Estimates for ideal, clean interfaces

[ML-estimated r²SCAN+rVV10] orthorhombic BiInO3(100) on a cubic ZnSe(110) substrate: ideal work of separation (W_sep) = 0.96 J/m²
[ML-estimated r²SCAN+rVV10] TaN(10-10) (P-62m) on a cubic ScB12(110) substrate: ideal work of separation (W_sep) = 4.16 J/m²
[ML-estimated r²SCAN+rVV10] I4/mcm Ir3Si(001) on Fm-3m KBr(100) (remark: this method failed a lab check: work of separation): ideal work of separation (W_sep) = 0.57 J/m²
[ML-estimated r²SCAN+rVV10] cubic Mo3Ga(100) on a MgCu2-type ScNi2(100) substrate: ideal work of separation (W_sep) = 5.05 J/m²
[ML-estimated r²SCAN+rVV10] Pm-3m YbPd(110) on I4/mcm Ta5Si3(110): ideal work of separation (W_sep) = 2.96 J/m²
[ML-estimated r²SCAN+rVV10] tetragonal CdSnP2(110) on a cubic CdS(110) substrate: ideal work of separation (W_sep) = 1.3 J/m²
[ML-estimated r²SCAN+rVV10] I41md NbAs(101) on P6/mmm YSi2(11-20): ideal work of separation (W_sep) = 2 J/m²
[ML-estimated r²SCAN+rVV10] monoclinic CuAl(10-1) on a C54 RuAl2(001) substrate (remark: this method failed a lab check: work of separation): ideal work of separation (W_sep) = 2.86 J/m²